These calculated values have been blurred a little, so none is exact

formula & symmetry & case & method & remark & result \\
\hline
crystalline InGaZnO4, with Ga and Zn ordered in rows & - & Ga_Zn-H_i pair & approximate HSE06 & - & binding energy (positive if they attract) (Fermi level at the conduction band's bottom) -0.13 eV \\
quartz-type GeO2 & - & F on O's site next to a vacancy of Ge & approximate HSE06 & F_O–v_Ge can rearrange into a lower defect; v_Ge can rearrange into a lower defect & binding energy of the 0 complex 3.14 eV \\
2H-MoS2 & - & complex of fluorine at a sulfur site and titanium in place of one molybdenum atom & approximate HSE06 & - & energy lowering upon pairing, F_S(0) + Ti_Mo(-1) → F_S–Ti_Mo(-1) 1.61 eV \\
α-quartz SiO2 & - & Ge_Si-V_O complex & approximate HSE06 & - & binding energy (positive if they attract) (Ge_Si(-1) + v_O(0) → Ge_Si–v_O(-1)) 1.6 eV \\
bixbyite In2O3 & - & Mg_In-Zn_In pair & approximate HSE06 & - & binding energy, neutral complex from neutral partners 2.13 eV \\
wurtzite GaN & - & Si on Ga's site next to a vacancy of Ga & approximate HSE06 & - & binding energy of the complex formed via Si_Ga(+1) + v_Ga(-2) → Si_Ga–v_Ga(-1) 1.4 eV \\
anatase TiO2 & I41/amd & Nb atom occupying a Ti site beside Al replacing a Ti atom & approximate HSE06 & - & binding energy (positive if they attract) (Al_Ti(-1) + Nb_Ti(+1) → Al_Ti–Nb_Ti(0)) 0 eV \\
hexagonal La2O3 & - & F_O substitutional defect directly beside N substituting for O & approximate HSE06 & - & binding energy (positive if they attract) (Fermi level at mid-gap) 0.1 eV \\
wurtzite AlN & P63mc & B_Al-H_i complex & approximate HSE06 & - & defect-pair binding energy for B_Al(0) + H_i(+1) → B_Al–H_i(+1) 1.27 eV \\
α-Al2O3 & R-3c & C_O-V_O pair & approximate HSE06 & C_O–v_O(+5) can rearrange into a lower defect; C_O–v_O(+5) may not be converged & binding energy (positive if they attract) (C_O(+3) + v_O(+2) → C_O–v_O(+5)) -0.83 eV \\
tetragonal SrTiO3 & - & vacant titanium site next to a hydrogen interstitial & approximate HSE06 & sensitive to the host's soft mode; the perfect host can distort, which the reference lacks; the host may rearrange around v_Ti–H_i(0); the host may rearrange around v_Ti(0); v_Ti can rearrange into a lower defect & binding energy of the neutral pair 3.1 eV \\
monoclinic ZrO2 & P21/c & F on O's site next to Mg on Zr's site & approximate HSE06 & - & charge-neutral pair binding energy 4.08 eV \\
wurtzite ZnO & - & Ga_Zn-Ga_Zn pair & approximate HSE06 & - & pair binding energy for a Fermi level at mid-gap -0.33 eV \\
monoclinic HfO2 & - & substitutional zirconium on the hafnium sublattice beside titanium on the hafnium site & approximate HSE06 & - & binding energy (positive if they attract) (Ti_Hf(+1) + Zr_Hf(0) → Ti_Hf–Zr_Hf(+1)) 0.08 eV \\
zinc-blende GaAs & - & As_Ga substitutional defect and a single B atom replacing Ga side by side & approximate HSE06 & - & binding energy (positive if they attract) (between neutral defects) -0.48 eV \\
bulk 2H-WSe2 & - & H_i-H_i pair & approximate HSE06 & - & energy released by the reaction H_i(+1) + H_i(+1) → H_i–H_i(+2) 0.22 eV \\
Si-I & - & nearest-neighbor pair of a H_i interstitial and substitutional C on the Si sublattice & approximate HSE06 & - & binding energy for all-neutral constituents 1.26 eV \\
β-Si3N4 & - & complex of boron in place of one silicon atom and substitutional oxygen on the nitrogen sublattice & approximate HSE06 & - & Fermi-level-dependent binding energy at the valence band's top 0.87 eV \\
β-Ga2O3 & C2/m & Mg on the Ga site beside substitutional In on the Ga sublattice & approximate HSE06 & - & stabilization energy of the pair in In_Ga(0) + Mg_Ga(+1) → In_Ga–Mg_Ga(+1) 0.13 eV \\
cubic BN & - & substitutional Mg on the B site directly beside a single Mg atom replacing B & approximate HSE06 & - & binding energy with pair and constituents neutral 0.46 eV \\
Si2N2O & Cmc21 & substitutional N on the O sublattice next to a vacancy on the O site & approximate HSE06 & - & binding energy of the +2 complex -0.13 eV \\
4H-SiC & - & B on C's site next to B on C's site & approximate HSE06 & - & complex binding energy for total charge 0 0.92 eV \\
In0.5Ga0.5As, with In and Ga in alternate (001) planes (the real alloy is mostly random) & - & nearest-neighbor pair of a V_As vacancy and Zn substituting for Ga & approximate HSE06 & - & binding energy (positive if they attract) (between neutral defects) 1.35 eV \\
HfZrO4 & Pc & complex of an Al atom occupying a Hf site and a C atom occupying an O site, an ordered alloy & approximate HSE06 & the host may rearrange around C_O(+4) & binding energy (positive if they attract) (Al_Hf(-1) + C_O(+4) → Al_Hf–C_O(+3)) 2.89 eV \\
Ge-I & - & nearest-neighbor pair of Si at a Ge site and a N_Ge substitution & approximate HSE06 & - & Fermi-level-dependent binding energy at mid-gap 0.14 eV \\
diamond & - & substitutional S on the C site in the first coordination shell of a single Al atom replacing C & approximate HSE06 & - & binding energy of the complex formed via Al_C(-1) + S_C(0) → Al_C–S_C(-1) 0.23 eV \\
sphalerite ZnSe & - & complex of Al at a Zn site and In on the Zn site & approximate HSE06 & - & binding energy (positive if they attract) (Al_Zn(+1) + In_Zn(+1) + 2 e⁻ → Al_Zn–In_Zn(0)) 0.08 eV \\
ZB InP & - & tin substituting for indium paired with tin in place of one indium atom & approximate HSE06 & - & binding energy in the neutral charge state -0.4 eV \\
litharge-type SnO & - & interstitial H next to interstitial H & approximate HSE06 & - & binding energy for all-neutral constituents 1.46 eV \\